{"formula": "Ca3AgGeS7", "sg": "P63, No. 173", "case": "Ti replacing Ag (Ti_Ag), in the growth environment that most promotes this defect", "xc": "ML-r2SCAN with HSE06 band edges", "remark": "further charges may be stable", "defect formation enthalpy with the Fermi energy at midgap [eV]": 1.1}
{"formula": "Sc6SiC4Se2", "sg": "Fm-3m, No. 225", "xc": "ML-r2SCAN+rVV10", "predicted band gap [eV]": 0.0}
{"formula": "Ta61Co18Al13Si8 metallic glass", "xc": "ML-DFT (r2SCAN)", "remark": "a learned potential made the glass", "formation energy per atom (E_form) [eV per atom]": -0.1}
{"formula": "Ta2VGeSe4", "sg": "I4/mmm, No. 139", "xc": "ML-hybrid DFT (HSE06)", "predicted band gap [eV]": 0.0}
{"formula": "amorphous Ta62Ni22Al13La3 oxide", "xc": "ML-r2SCAN+rVV10", "remark": "a learned potential made the glass", "formation energy per atom (E_form) [eV per atom]": -2.9}
{"formula": "BaNi2Ge", "sg": "P4/m", "xc": "ML-DFT (r2SCAN)", "unscreened plasma frequency [eV]": 3.1}
{"formula": "Ca3Sc3Al2TeO12", "sg": "P-1, No. 2", "xc": "ML-r2SCAN, without spin-orbit coupling, over all directions", "electron effective mass [m₀]": 3}
{"formula": "CoAl (110) coating on Li2SiO3 (100)", "xc": "ML-r2SCAN+rVV10 with HSE06 band edges", "electron barrier height [eV]": 3.4}
{"formula": "Mg2SnSiP4", "sg": "I-4", "xc": "ML-DFT (r2SCAN)", "average lattice thermal conductivity κ_L at 300 K without isotope scattering (Boltzmann transport equation, r2SCAN) [W/m·K]": 19}
{"formula": "RbCu3Te2", "sg": "P-3m1", "case": "(01-11) surface", "xc": "ML-DFT (r2SCAN)", "valence band maximum below the vacuum level [eV]": 4.2}
{"formula": "LuNb3O9", "sg": "P21/m", "case": "(001) surface, from the bulk band edges", "xc": "ML-DFT (r2SCAN)", "valence band maximum below the vacuum level [eV]": 7.5}
{"formula": "CuBeO2", "sg": "R-3m, No. 166", "xc": "ML-r2SCAN+U, with HSE06's ε∞", "static dielectric constant ε_0": 9}
{"formula": "Hf3OMo", "sg": "C2/m", "case": "(11-1) surface", "xc": "ML-DFT (r2SCAN)", "WF [eV]": 3.5}
{"formula": "film of orthorhombic Y3TaO7 (010) on rhombohedral Al2O3 (01-12)", "xc": "ML-r2SCAN+rVV10 with HSE06 band edges", "barrier height for holes going from Y3TaO7 to Al2O3 [eV]": 1.5}
{"formula": "3C-Ag (111) grown on cubic Na2Se (110), coincidence cell 3", "xc": "ML-r2SCAN+rVV10", "remark": "this method failed a lab check", "interfacial work of separation [J/m2]": 0.7}
{"formula": "Cs2PdCl4", "sg": "P4/mmm", "xc": "ML-r2SCAN and r2SCAN+rVV10", "static dielectric constant ε_0": 4.4}
{"formula": "Zr2NbSe6", "sg": "C2/m, No. 12", "case": "Zr_Nb + Nb_Zr antisite pair, charge: 0", "xc": "ML-r2SCAN+rVV10", "formation energy of a close antisite pair [eV]": -0.1}
{"formula": "MgGeBi6Au2S12", "sg": "R3, No. 146", "xc": "ML-r2SCAN+rVV10", "predicted band gap [eV]": 0.9}
{"formula": "Pt2LaIr2", "sg": "P4/mbm, No. 127", "case": "(201) face", "xc": "ML-DFT (r2SCAN)", "E_surf [J/m2]": 1.6}
{"formula": "La (001) coating on Hf-terminated SrHfO3 (101)", "xc": "ML-r2SCAN+rVV10", "remark": "this method failed a lab check", "interfacial work of separation [J/m2]": 1.7}
{"formula": "single-layer SnS2 in contact with Td-WTe2", "xc": "ML-r2SCAN+rVV10 with HSE06 band edges", "remark": "this method failed a lab check", "electron barrier height [eV]": 0.3}
{"formula": "a-Te59S26Ge10Si5", "xc": "ML-r2SCAN+rVV10", "remark": "a learned potential made the glass", "elastic modulus [GPa]": 18}
{"formula": "amorphous Ge18Si11S71", "xc": "ML-r2SCAN+D3", "remark": "a learned potential made the glass", "formation energy per atom (ΔE_f) [eV per atom]": -0.3}
{"formula": "YAlTe2As3", "sg": "P1, No. 1", "xc": "ML-DFT (r2SCAN)", "B_0 [GPa]": 30}
{"formula": "monolayer SnSe on Mo(100)", "xc": "ML-r2SCAN+rVV10 with HSE06 band edges", "remark": "this method failed a lab check", "electron barrier height [eV]": 0.6}
{"formula": "Fm-3m BaO(100) on I-4 BAsO4(100)", "xc": "ML-r2SCAN+rVV10 with HSE06 band edges", "barrier height for holes going from BaO to BAsO4 [eV]": 5.1}
{"formula": "Nb2(AsO4)3", "sg": "C2/c, No. 15", "case": "neutral O vacancy (V_O), O-rich conditions", "xc": "ML-DFT (r2SCAN)", "energy of formation [eV]": 1.5}
{"formula": "BaMn(NbO4)2", "sg": "C2/c", "case": "(311) surface, from the bulk band edges", "xc": "ML-hybrid DFT (HSE06)", "valence band maximum below the vacuum level [eV]": 8.3}
{"formula": "amorphous Si83Y17 oxynitride with 22% N", "xc": "ML-DFT (r2SCAN)", "remark": "a learned potential made the glass", "formation energy per atom (ΔE_f) [eV per atom]": -2.6}
{"formula": "InF4", "sg": "I41/amd, No. 141", "case": "(112) face", "xc": "ML-DFT (r2SCAN)", "E_surf [J/m2]": 0.4}
{"formula": "Sr2CuInO3Te", "sg": "P1, No. 1", "case": "(01-1) face, from the bulk band edges", "xc": "ML-hybrid DFT (HSE06)", "valence band maximum below the vacuum level [eV]": 4.2}
{"formula": "Sc", "sg": "P6/mmm, No. 191", "case": "single gallium impurity atom", "xc": "ML-DFT (r2SCAN)", "solution energy relative to the elemental solute [eV]": -1.3}